Within ML-r2SCAN+rVV10, Pm-3m ErMg(111) on P4/mmm NbGa(110) (remark: this method failed a lab check) is found to have an ideal work of separation of 2.72 J/m^2.
ZrC(100) deposited on hexagonal GaN(10-10) was studied in ML-r2SCAN+rVV10 (remark: this method failed a lab check), where its ideal work of separation equals 1.62 J/m^2.
Within ML-r2SCAN+rVV10, tetragonal ZrO2(101) deposited on VRh3(111) (remark: this method failed a lab check) is found to have an ideal work of separation of 2.58 J/m^2.
ZrSi2(010) deposited on Ba3SiO5(001) was studied in ML-r2SCAN+rVV10 (remark: this method failed a lab check), where its ideal work of separation equals 1.36 J/m^2.
Within ML-r2SCAN+rVV10, TaVO5(010) deposited on MoSe2(0001), fit 2 (remark: this method failed a lab check) is found to have an ideal work of separation of 0.19 J/m^2.
Within ML-r2SCAN+rVV10, FeAs2(101) deposited on Ge3Sb4(10-10) [P31c] (remark: this method failed a lab check) is found to have an ideal work of separation of 1.48 J/m^2.
Within ML-r2SCAN+rVV10, MgB2(0001) deposited on BeO(10-10) (remark: this method failed a lab check) is found to have an ideal work of separation of 1.03 J/m^2.
Within ML-r2SCAN+rVV10, Ca2Nb2O7(110) deposited on LaNbO4(22-1), fit 2 (remark: this method failed a lab check) is found to have an ideal work of separation of 1.25 J/m^2.
Within ML-r2SCAN+rVV10, RuGe(100) deposited on ZnSb2O6(100) (remark: this method failed a lab check) is found to have an ideal work of separation of 1.76 J/m^2.
P-3m1 CaMg2As2(10-11) on Cmcm ScGe(001) was studied in ML-r2SCAN+rVV10 (remark: this method failed a lab check), where its ideal work of separation equals 0.98 J/m^2.
ZrC(100) deposited on BaMg2As2(0001), fit 2 was studied in ML-r2SCAN+rVV10 (remark: this method failed a lab check), where its ideal work of separation equals 1.05 J/m^2.
Ti3AlC2(0001) deposited on Re(0001) was studied in ML-r2SCAN+rVV10 (remark: this method failed a lab check), where its ideal work of separation equals 5.02 J/m^2.